Within ML-DFT-r2SCAN, CsNiGe [#62] is found to have a modulus of elasticity in shear of 10 GPa.

Within ML-r2SCAN+rVV10 with HSE06 band edges, 1L-MoSSe (S side down) on a TiN(110) electrode (remark: this method failed a lab check) is found to have an n-type Schottky barrier of 0.3 eV.

Within ML-DFT-HSE06, the (012) surface of Zn(OH)Cl [Pbca] (from the bulk band edges) is found to have an E_vac − E_VBM of 8.5 eV.

Within ML-r2SCAN+U, Ga7Ti8RuF48 [P-1] is found to have an effective mass of holes of 28 m_0.

Within ML-DFT-r2SCAN, the amorphous SiO2/HfO2 interface modified by an oxide layer of 50 at.% Rb and 50 at.% Te on a cation basis (remark: a learned potential made the glass; this method failed a lab check; the HfO2 is largely crystalline) is found to have a ΔV_T of -1.43 V.

Within ML-r2SCAN+rVV10, amorphous Nb0.74P0.2Hf0.06O2.47 (remark: a learned potential made the glass) is found to have a formation energy per atom of -2.8 eV per atom.

Within ML-HSE06+D3, Ga5As5H5Si2BrSe2 [#31] is found to have a predicted band gap of 2.1 eV.

Ir3O7 [C2/c] was studied in ML-DFT-r2SCAN, where its electrical resistivity at 300 K equals 39 uOhm cm.

Within ML-r2SCAN+rVV10, amorphous hafnium aluminum oxynitride (Al/(Hf+Al) = 0.46, N/(N+O) = 0.3) (remark: a learned potential made the glass) is found to have a formation energy per atom of -2.9 eV per atom.

Sr2GaSbO6 [I4/m] was studied in ML-r2SCAN+U, where its K_0 equals 165 GPa.

amorphous Se0.84Sn0.13S0.03 was studied in ML-r2SCAN with HSE06's shift (remark: a learned potential made the glass; this method failed a lab check), where its predicted optical band gap (Tauc) equals 1.3 eV.

Within ML-HSEsol, Cs2CaGeS2Se2 [#113] is found to have a formation energy of -1.3 eV per atom.